Machine-learning estimates for materials that may not exist:

We ran ML-r²SCAN+rVV10 with HSE06 band edges on R-3m RbLuO2(10-14) on Pnma SrH2(011) and found that its valence offset (film less substrate) is -0.4 eV. We ran ML-DFT-r2SCAN on a dilute Sb impurity in Al [Fd$\bar{3}$m] and found that its heat of solution from its element is 1.2 eV. When Hf$_{2}$O$_{6}$Ti [P$\bar{3}$m1] is calculated with ML-DFT-r2SCAN, the electronic permittivity is 5.6. We ran ML-DFT-r2SCAN on Li$_{4}$Mg$_{2}$PuS$_{8}$Zr [C2/m] and found that its mean electron effective mass is 9 electron masses. When Co$_{6}$La$_{12}$Pb [Im$\bar{3}$] is calculated with ML-DFT-r2SCAN, the shear modulus is 15 GPa. When Th2PdOs3 [C2/m] is calculated with ML-DFT-r2SCAN, the predicted band gap is 0.0 eV. When the monolayer α-In$_{2}$Se$_{3}$ (tetrahedral In down)/Co(0001) interface is calculated with ML-r²SCAN+rVV10, the unrelaxed work of separation is 2.0 J/m². We ran ML-r²SCAN+rVV10 with HSE06 band edges on GeS(100) with a TmMg(110) overlayer (remark: this method failed a lab check; 4f levels left out) and found that its electron barrier is 0.6 eV. We ran ML-G0W0 with spin-orbit coupling on LaAl2BiBO8 [Pm] and found that its predicted band gap is 2.0 eV. When ZrReSb3Se2 [Pmn21] is calculated with ML-DFT-r2SCAN, the shear modulus is 57 GPa. We ran ML-r²SCAN+U on a neutral Te vacancy in LaLuTeO6 [P-31c] (Te-rich) and found that its formation energy is 10.9 eV. We ran ML-DFT-r2SCAN on Ba2Ag3Ga4In [P-4m2] and found that its bulk modulus is 54 GPa. We ran ML-HSE06 with spin–orbit coupling on a Hg$_{x}$Mg$_{1-x}$S (x = 0.1875)/In$_{0.0625}$Al$_{0.9375}$As$_{0.125}$P$_{0.875}$ heterostructure on ZnSe(001) (remark: this method failed a lab check) and found that its electron barrier from the first layer into the second is 0.1 eV. When O$_{20}$Pd$_{3}$Sn$_{7}$ [P6$_{3}$22] is calculated with ML-DFT-r2SCAN, the bulk modulus is 199 GPa. We ran ML-DFT-r2SCAN on As$_{5}$Fe$_{2}$Mn$_{3}$O$_{20}$ [Cm] and found that its mean electron effective mass is 3 electron masses. We ran ML-r²SCAN+rVV10 on the (001) face of Na$_{2}$S$_{6}$Tm$_{2}$U [C2/m] (remark: 4f levels left out) and found that its ionization potential is 2.8 eV. When a β-Al$_{1.25}$In$_{0.25}$Ga$_{0.5}$O$_{3}$/β-(Al$_{x}$Ga$_{1-x}$)$_{2}$O$_{3}$ (x = 0.125) heterostructure on β-Ga$_{2}$O$_{3}$(001) is calculated with an ML model of a dielectric-dependent hybrid with spin–orbit coupling (remark: this method failed a lab check), the electron barrier from the first layer into the second is -0.5 eV. We ran ML-r²SCAN+rVV10 on the interface between Fe(110) and Li-ended γ-LiAlO2-structured LiAlO$_{2}$(101) (remark: this method failed a lab check) and found that its work of separation is 1.0 J/m². We ran ML-DFT-r2SCAN on Al3Ba on amorphous HfO2 (remark: a learned potential made the glass) and found that its unrelaxed work of separation is 1.8 J/m². We ran ML-DFT-r2SCAN on Rh$_{2}$Si$_{4}$Y$_{3}$ [P$\bar{6}$] and found that its predicted band gap is 0.0 eV. When a neutral N monovacancy (VN) in CsN$_{3}$Zr$_{2}$ [I4/mmm] (N-rich growth conditions) is calculated with ML-DFT-r2SCAN, the formation energy is 3.5 eV. When Ca vacancy in Ca3SnTeSe4 [R-3] (in the growth that favours it most) is calculated with ML-r²SCAN+rVV10 with HSE06 band edges (remark: further charges may be stable), the formation energy with Fermi level in mid gap is 1.4 eV. We ran an ML model of a dielectric-dependent hybrid with spin–orbit coupling on a KNb$_{x}$Sb$_{1-x}$O$_{3}$ (x = 0.75)/K$_{x}$Ag$_{1-x}$NbO$_{3}$ (x = 0.5) heterostructure on BaTiO$_{3}$(001) (remark: this method failed a lab check) and found that its hole barrier from the first layer into the second is -0.5 eV. We ran ML-DFT-r2SCAN on Ag$_{2}$CdPm [P2/m] and found that its shear modulus is 22 GPa. We ran ML-DFT-HSE06 on a-Si$_{17.9}$Sc$_{16.8}$Y$_{4.3}$O$_{48.2}$N$_{12.8}$ (remark: a learned potential made the glass) and found that its predicted gap with tail states is 4.4 eV. We ran ML-DFT-HSE06 on a C-on-O substitution (CO) in Li$_{8}$O$_{6}$Pb [R$\bar{3}$] (remark: further charges may be stable) and found that its transition level above valence band (0/-1) is 3.2 eV. When C$_{12}$H$_{18}$Te$_{6}$ [R$\bar{3}$] is calculated with ML-r²SCAN+rVV10, the mean electron effective mass is 1.1 electron masses. When C$_{7}$H$_{12}$O$_{10}$SZn [P23] is calculated with ML-DFT-HSE06, the predicted band gap is 6.0 eV. When AlHf$_{2}$PtSc$_{4}$ [R$\bar{3}$m] is calculated with ML-DFT-r2SCAN, the plasma frequency is 2.5 eV. When Gd6Mg3TeO14 [Pm] is calculated with ML-DFT-r2SCAN, the electronic permittivity is 4.3. We ran ML-DFT-r2SCAN on the (100) face of O$_{3}$Rb$_{2}$Se$_{3}$Sn$_{2}$ [P$\bar{1}$] (from the bulk band edges) and found that its ionization potential is 4.7 eV. When Cl$_{6}$PRb$_{2}$Tl [Fm$\bar{3}$m] is calculated with ML-r²SCAN+rVV10, the mean electron effective mass is 0.3 electron masses.